Surrogate-model predictions

compound	functional	remark	work of separation [J/m²]
Fm-3m LaSe(100) on Pa-3 CoS2(100)	estimated r2SCAN+rVV10	-	2.03
cubic Ca(100)/orthorhombic YCuS2(100) stack	estimated r2SCAN+rVV10	this method failed a lab check: work of separation	1.2
cubic ZrIr3(111)/rhombohedral In6WO12(0001) stack	estimated r2SCAN+rVV10	this method failed a lab check: work of separation	1.87
orthorhombic YSi(111)/cubic AuZn(110) stack	estimated r2SCAN+rVV10	-	2.15
cubic BaMoO3(100)/bcc Ta(100) stack	estimated r2SCAN+rVV10	-	4.02
P4/mmm FePt(101) on Im-3m Fe(110)	estimated r2SCAN+rVV10	-	4.54
β-PbF2(111)/tetragonal BaS3(100) stack	estimated r2SCAN+rVV10	-	0.67
α-Pa(110)/hexagonal MgB2(10-11) stack	estimated r2SCAN+rVV10	-	3.37
cubic Ir(110)/B2 PrMg(111) stack	estimated r2SCAN+rVV10	-	4.43
tetragonal ZrSiSe(001)/fcc Au(110) stack	estimated r2SCAN+rVV10	-	0.89
pyrochlore Bi2Ir2O7(111)/cubic Ti2C(111) stack	estimated r2SCAN+rVV10	-	5.71
fcc Ag(100)/CsCl-type NdCd(111) stack	estimated r2SCAN+rVV10	-	2.03
rock-salt LiI(110)/orthorhombic BaPbO3(121) stack	estimated r2SCAN+rVV10	-	0.76
Al(111) on ZrO2(−111) (baddeleyite structure)	estimated r2SCAN+rVV10	this method failed a lab check: a work of adhesion's change between two substrates	0.97
fcc Ag(110)/tetragonal Sr2ZnN2(110) stack	estimated r2SCAN+rVV10	this method failed a lab check: work of separation	1.1
rhombohedral LaCuO2(01-12)/γ-Li3PO4(101) stack	estimated r2SCAN+rVV10	-	0.96
bcc Nb(100)/cubic MgSe(100) stack	estimated r2SCAN+rVV10	this method failed a lab check: work of separation	1.73
P63/mmc Ru2B3(10-10) on Fm-3m SrO(100)	estimated r2SCAN+rVV10	this method failed a lab check: work of separation	1.19
F-43m BeS(110) on R-3 MgTiO3(0001)	estimated r2SCAN+rVV10	-	0.4
orthorhombic BaPd(010)/cubic ZnSe2(100) stack	estimated r2SCAN+rVV10	this method failed a lab check: work of separation	2.94
bcc Mo(100)/tetragonal W2B(001) stack	estimated r2SCAN+rVV10	-	5.58
hexagonal Ru(10-11)/cubic MgS(100) stack	estimated r2SCAN+rVV10	this method failed a lab check: work of separation	1.75
antiperovskite Ti3InN(100)/cubic CuI(110) stack	estimated r2SCAN+rVV10	this method failed a lab check: work of separation	1.43
tetragonal Sn(101)/tetragonal AgAlS2(101) stack	estimated r2SCAN+rVV10	this method failed a lab check: work of separation	0.75